an ML model of a dielectric-dependent hybrid+SOC gives the PbTi0.5Zr0.5O3/Y0.5La0.5ScO3 heterojunction, pseudomorphic on SrZr0.75Ge0.25O3(001) (remark: this method failed a lab check) a band offset CBM(La0.5Y0.5ScO3) − CBM(PbZr0.5Ti0.5O3) of 2.18 eV.
an ML model of a dielectric-dependent hybrid+SOC gives the Pb0.5Sr0.5GeO3/NaSbO3 heterojunction, pseudomorphic on YInO3(001) (remark: this method failed a lab check) a band offset CBM(NaSbO3) − CBM(Sr0.5Pb0.5GeO3) of 0.17 eV.
an ML model of a dielectric-dependent hybrid+SOC predicts that the β-AlGaO3/β-Al1.5In0.25Ga0.25O3 heterojunction, pseudomorphic on β-AlGaO3(010) (remark: this method failed a lab check) has a band offset CBM(β-Al1.5In0.25Ga0.25O3) − CBM(β-AlGaO3) of -0.19 eV.
an ML model of a dielectric-dependent hybrid+SOC predicts that Sr0.5Pb0.5TiO3/KTa0.5Nb0.5O3 on Ba0.5Pb0.5TiO3(001) (remark: this method failed a lab check) has a band offset CBM(KTa0.5Nb0.5O3) − CBM(Sr0.5Pb0.5TiO3) of -0.34 eV.
an ML model of a dielectric-dependent hybrid+SOC predicts that the LaLu0.75Al0.25O3/LaSc0.5Ga0.5O3 heterojunction, pseudomorphic on La0.5Bi0.5Al0.25Sc0.75O3(001) (remark: this method failed a lab check) has a band offset CBM(LaGa0.5Sc0.5O3) − CBM(LaAl0.25Lu0.75O3) of -0.29 eV.
an ML model of a dielectric-dependent hybrid+SOC predicts that the SrTi0.25Zr0.75O3/Pb0.5Ba0.5HfO3 heterojunction, pseudomorphic on Ba0.5Pb0.5ZrO3(001) (remark: this method failed a lab check) has a band offset CBM(Ba0.5Pb0.5HfO3) − CBM(SrZr0.75Ti0.25O3) of 0.40 eV.
an ML model of a dielectric-dependent hybrid+SOC predicts that the Ba0.5Sr0.5Hf0.25Sn0.75O3/SrSnO3 heterojunction, pseudomorphic on La0.5Bi0.5GaO3(001) (remark: this method failed a lab check) has a band offset CBM(SrSnO3) − CBM(Ba0.5Sr0.5Hf0.25Sn0.75O3) of -0.78 eV.
an ML model of a dielectric-dependent hybrid+SOC predicts that the Ba0.5Ca0.5Hf0.25Sn0.75O3/KNb0.5Ta0.5O3 heterojunction, pseudomorphic on CaHf0.25Sn0.75O3(001) (remark: this method failed a lab check) has a band offset CBM(KTa0.5Nb0.5O3) − CBM(Ba0.5Ca0.5Hf0.25Sn0.75O3) of -1.51 eV.
an ML model of a dielectric-dependent hybrid+SOC gives the Ba0.5Ca0.5Hf0.25Sn0.75O3/BaTiO3 heterojunction, pseudomorphic on K0.5Ag0.5Ta0.75Sb0.25O3(001) (remark: this method failed a lab check) a band offset CBM(BaTiO3) − CBM(Ba0.5Ca0.5Hf0.25Sn0.75O3) of -1.13 eV.
an ML model of a dielectric-dependent hybrid+SOC predicts that the AgNbO3/SrTi0.5Sn0.5O3 heterojunction, pseudomorphic on SrTiO3(001) (remark: this method failed a lab check) has a band offset CBM(SrSn0.5Ti0.5O3) − CBM(AgNbO3) of 1.90 eV.
an ML model of a dielectric-dependent hybrid+SOC predicts that the β-Al0.5In0.25Ga1.25O3/β-Ga1.25Al0.75O3 heterojunction, pseudomorphic on β-Al0.75In0.5Ga0.75O3(010) (remark: this method failed a lab check) has a band offset CBM(β-Al0.75Ga1.25O3) − CBM(β-Al0.5In0.25Ga1.25O3) of 0.48 eV.
an ML model of a dielectric-dependent hybrid+SOC predicts that the AgSbO3/SrTiO3 heterojunction, pseudomorphic on AgSbO3(001) (remark: this method failed a lab check) has a band offset CBM(SrTiO3) − CBM(AgSbO3) of 2.16 eV.
an ML model of a dielectric-dependent hybrid+SOC gives the β-Ga1.75In0.25O3/β-AlGa0.75In0.25O3 heterojunction, pseudomorphic on β-Al1.25In0.5Ga0.25O3(010) (remark: this method failed a lab check) a band offset CBM(β-AlIn0.25Ga0.75O3) − CBM(β-In0.25Ga1.75O3) of 0.84 eV.
an ML model of a dielectric-dependent hybrid+SOC predicts that the KTaO3/LaScO3 heterojunction, pseudomorphic on PrScO3(001) (remark: this method failed a lab check) has a band offset CBM(LaScO3) − CBM(KTaO3) of 2.51 eV.
an ML model of a dielectric-dependent hybrid+SOC gives the BaTi0.5Hf0.5O3/Na0.5K0.5TaO3 heterojunction, pseudomorphic on Ba0.5Sr0.5TiO3(001) (remark: this method failed a lab check) a band offset CBM(K0.5Na0.5TaO3) − CBM(BaHf0.5Ti0.5O3) of -0.44 eV.
an ML model of a dielectric-dependent hybrid+SOC predicts that the PbHfO3/Pb0.5Ba0.5SnO3 heterojunction, pseudomorphic on LaScO3(001) (remark: this method failed a lab check) has a band offset CBM(Ba0.5Pb0.5SnO3) − CBM(PbHfO3) of -1.10 eV.
an ML model of a dielectric-dependent hybrid+SOC predicts that the PbTiO3/AgTaO3 heterojunction, pseudomorphic on CaTiO3(001) (remark: this method failed a lab check) has a band offset CBM(AgTaO3) − CBM(PbTiO3) of 0.30 eV.
an ML model of a dielectric-dependent hybrid+SOC predicts that the SrZrO3/BiLu0.5Al0.5O3 heterojunction, pseudomorphic on Ba0.5Pb0.5SnO3(001) (remark: this method failed a lab check) has a band offset CBM(BiAl0.5Lu0.5O3) − CBM(SrZrO3) of -1.54 eV.
an ML model of a dielectric-dependent hybrid+SOC predicts that the BaSnO3/BaGe0.5Sn0.5O3 heterojunction, pseudomorphic on SrTiO3(001) (remark: this method failed a lab check) has a band offset CBM(BaSn0.5Ge0.5O3) − CBM(BaSnO3) of -1.35 eV.
an ML model of a dielectric-dependent hybrid+SOC predicts that the BaSn0.5Zr0.5O3/K0.5Ag0.5Ta0.25Nb0.75O3 heterojunction, pseudomorphic on PrScO3(001) (remark: this method failed a lab check) has a band offset CBM(K0.5Ag0.5Ta0.25Nb0.75O3) − CBM(BaZr0.5Sn0.5O3) of -3.14 eV.
an ML model of a dielectric-dependent hybrid+SOC gives the β-In0.5Al0.5GaO3/β-Al1.25In0.5Ga0.25O3 heterojunction, pseudomorphic on β-Ga2O3(010) (remark: this method failed a lab check) a band offset CBM(β-Al1.25In0.5Ga0.25O3) − CBM(β-Al0.5In0.5GaO3) of 0.53 eV.
an ML model of a dielectric-dependent hybrid+SOC gives the β-Al0.25In0.25Ga1.5O3/β-AlGa0.75In0.25O3 heterojunction, pseudomorphic on β-Al1.5In0.25Ga0.25O3(001) (remark: this method failed a lab check) a band offset CBM(β-AlIn0.25Ga0.75O3) − CBM(β-Al0.25In0.25Ga1.5O3) of 0.55 eV.
an ML model of a dielectric-dependent hybrid+SOC gives the Ag0.5K0.5SbO3/NaSb0.5Ta0.5O3 heterojunction, pseudomorphic on SrHf0.5Ti0.5O3(001) (remark: this method failed a lab check) a band offset CBM(NaTa0.5Sb0.5O3) − CBM(K0.5Ag0.5SbO3) of 2.78 eV.
an ML model of a dielectric-dependent hybrid+SOC gives the LaGaO3/NaNbO3 heterojunction, pseudomorphic on BaZrO3(001) (remark: this method failed a lab check) a band offset CBM(NaNbO3) − CBM(LaGaO3) of -1.87 eV.
an ML model of a dielectric-dependent hybrid+SOC predicts that the β-Ga2O3/β-Ga0.75Al1.25O3 heterojunction, pseudomorphic on β-Ga2O3(001) (remark: this method failed a lab check) has a band offset CBM(β-Al1.25Ga0.75O3) − CBM(β-Ga2O3) of 1.09 eV.
an ML model of a dielectric-dependent hybrid+SOC predicts that the β-Ga0.75Al1.25O3/β-Al0.5In0.25Ga1.25O3 heterojunction, pseudomorphic on β-Ga2O3(010) (remark: this method failed a lab check) has a band offset CBM(β-Al0.5In0.25Ga1.25O3) − CBM(β-Al1.25Ga0.75O3) of -1.06 eV.
an ML model of a dielectric-dependent hybrid+SOC gives the Ca0.5Sr0.5ZrO3/Pb0.5Sr0.5ZrO3 heterojunction, pseudomorphic on PrScO3(001) (remark: this method failed a lab check) a band offset CBM(Sr0.5Pb0.5ZrO3) − CBM(Sr0.5Ca0.5ZrO3) of -0.48 eV.
an ML model of a dielectric-dependent hybrid+SOC predicts that the LaY0.5Ga0.5O3/LaSc0.75Al0.25O3 heterojunction, pseudomorphic on PbHfO3(001) (remark: this method failed a lab check) has a band offset CBM(LaAl0.25Sc0.75O3) − CBM(LaGa0.5Y0.5O3) of -0.43 eV.
an ML model of a dielectric-dependent hybrid+SOC predicts that the PbSnO3/LaInO3 heterojunction, pseudomorphic on BaHf0.25Ti0.75O3(001) (remark: this method failed a lab check) has a band offset CBM(LaInO3) − CBM(PbSnO3) of 1.46 eV.
an ML model of a dielectric-dependent hybrid+SOC gives β-Al1.25In0.25Ga0.5O3/β-Al1.5In0.5O3 on β-Al0.75In0.5Ga0.75O3(001) (remark: this method failed a lab check) a band offset CBM(β-Al1.5In0.5O3) − CBM(β-Al1.25In0.25Ga0.5O3) of 0.18 eV.
an ML model of a dielectric-dependent hybrid+SOC gives the β-Ga0.75Al1.25O3/β-In0.25Al0.75GaO3 heterojunction, pseudomorphic on β-Al0.5In0.25Ga1.25O3(010) (remark: this method failed a lab check) a band offset CBM(β-Al0.75In0.25GaO3) − CBM(β-Al1.25Ga0.75O3) of -0.75 eV.
an ML model of a dielectric-dependent hybrid+SOC predicts that the KTaO3/Pb0.5Ba0.5TiO3 heterojunction, pseudomorphic on BaSn0.25Ti0.75O3(001) (remark: this method failed a lab check) has a band offset CBM(Ba0.5Pb0.5TiO3) − CBM(KTaO3) of -0.24 eV.